These calculated values have been blurred a little, so none is exact

{"formula": "corundum (Al2O3)", "case": "Fe replacing an Al atom", "xc": "approximate HSE06", "transition level above valence band (+2/+1) [eV]": 0.27}
{"formula": "2H-MoS2", "case": "C substituting for S next to substitutional W on the Mo sublattice", "xc": "approximate HSE06", "0/-1 thermodynamic level (from VBM) [eV]": 0.89}
{"formula": "3C-SiC", "case": "nearest-neighbor pair of substitutional C on the Si sublattice and C at a Si site", "xc": "approximate HSE06", "(+2/+1) level measured from the valence band maximum [eV]": 0.28}
{"formula": "HfO2", "sg": "Pca21", "case": "complex of C substituting for O and Mg at a Hf site", "xc": "approximate HSE06", "transition level for +4/+2 relative to the VBM [eV]": 2.41}
{"formula": "monoclinic ZrO2", "case": "interstitial H next to interstitial O", "xc": "approximate HSE06", "ε(+2/+1) − E_V [eV]": 0.63}
{"formula": "β-Ga2O3", "case": "complex of C at an O site and a Li_i interstitial", "xc": "approximate HSE06", "transition level for +1/-1 relative to the VBM [eV]": 3.25}
{"formula": "cubic GaAs", "case": "As_Ga-Zn_Ga pair", "xc": "approximate HSE06", "transition level above valence band (+1/0) [eV]": 0.66}
{"formula": "cubic Sc2O3", "case": "N-on-O substitution adjacent to N occupying one O site", "xc": "approximate HSE06", "energy of the +3/+2 transition above the valence band top [eV]": 1.99}
{"formula": "rhombohedral LaAlO3", "sg": "R-3c", "case": "nearest-neighbor pair of substitutional N on the O sublattice and a N_O substitution", "xc": "approximate HSE06", "transition level for +4/+3 relative to the VBM [eV]": 1.01}
{"formula": "wurtzite AlN", "case": "B on Al's site next to Hf on Al's site", "xc": "approximate HSE06", "+2/+1 level relative to the VBM [eV]": 0.48}
{"formula": "h-BN", "sg": "P63/mmc", "case": "1NN complex of N on the B sublattice with the Si_B substitutional defect", "xc": "approximate HSE06", "remark": "the host may rearrange around N_B–Si_B(0)", "+1/0 ionization level above the VBM [eV]": 3.15}
{"formula": "cuprite Cu2O", "case": "nearest-neighbor pair of interstitial H and a Mg atom occupying a Cu site", "xc": "approximate HSE06", "remark": "the host may rearrange around Mg_Cu–H_i(+1); the host may rearrange around Mg_Cu–H_i(0)", "+1/0 thermodynamic level (from VBM) [eV]": 0.49}
{"formula": "crystalline InGaZnO4, with Ga and Zn ordered in rows", "case": "nitrogen atom occupying an oxygen site", "xc": "approximate HSE06", "remark": "N_O(+4) may not be converged", "E(+4/0) − E_VBM [eV]": 1.02}
{"formula": "diamond cubic Si", "sg": "Fd-3m", "case": "substitutional Ag on the Si sublattice", "xc": "approximate HSE06", "remark": "at or just beyond a band edge in HSE06", "E(+2/+1) − E_VBM [eV]": -0.03}
{"formula": "hexagonal La2O3", "case": "N at a site normally held by O in the first coordination shell of one H atom in an interstitial position", "xc": "approximate HSE06", "transition level for 0/-2 relative to the VBM [eV]": 4.26}
{"formula": "alpha-quartz SiO2", "sg": "P3221", "case": "Ga substituting for Si next to P on the Si site", "xc": "approximate HSE06", "transition level above valence band (+1/0) [eV]": 0.86}